{"compound": "Ge₂Se₃", "space_group": "C2", "system": "neutral germanium vacancy, germanium-rich environment", "method": "ML-r2SCAN+rVV10", "E_form [eV]": 1.30}
{"compound": "C₁₆H₁₃ClO₂", "space_group": "P2₁", "system": "neutral oxygen vacancy, oxygen-rich environment", "method": "ML-r2SCAN+rVV10", "E_form [eV]": 2.87}
{"compound": "Y₂Si", "space_group": "I4/mcm", "system": "neutral silicon vacancy, silicon-rich environment", "method": "ML-r2SCAN", "E_form [eV]": 2.92}
{"compound": "RbLi2VS4", "space_group": "Ama2", "system": "neutral Li vacancy, Li-rich", "method": "ML-r2SCAN", "E_form [eV]": 3.61}
{"compound": "ScZr₂GeN₂", "space_group": "P6₃/mmc", "system": "neutral nitrogen vacancy, nitrogen-rich environment", "method": "ML-r2SCAN", "E_form [eV]": 4.18}
{"compound": "Mg₂TaNi₃Bi₃", "space_group": "Cc", "system": "neutral magnesium vacancy, magnesium-rich environment", "method": "ML-r2SCAN+rVV10", "E_form [eV]": 1.59}
{"compound": "Li₂HgGeTe₄", "space_group": "I4̄2m", "system": "neutral lithium vacancy, lithium-rich environment", "method": "ML-r2SCAN", "E_form [eV]": 2.17}
{"compound": "Co₅B₂P", "space_group": "I4/mcm", "system": "neutral boron vacancy, boron-rich environment", "method": "ML-r2SCAN", "E_form [eV]": 0.76}
{"compound": "Ga8SbAs7", "space_group": "F-43m", "system": "neutral Sb vacancy, Sb-rich", "method": "ML-r2SCAN+rVV10", "E_form [eV]": 2.98}
{"compound": "FeCo₂InN", "space_group": "P4mm", "system": "neutral iron vacancy, iron-rich environment", "method": "ML-r2SCAN", "E_form [eV]": 0.44}
{"compound": "Cu₁₆GaB₁₅Se₃₂", "space_group": "I4̄", "system": "neutral selenium vacancy, selenium-rich environment", "method": "ML-r2SCAN", "E_form [eV]": 2.53}
{"compound": "Fe₃O₂F₂", "space_group": "Pmma", "system": "neutral fluorine vacancy, fluorine-rich environment", "method": "ML-r2SCAN+U", "E_form [eV]": 4.92}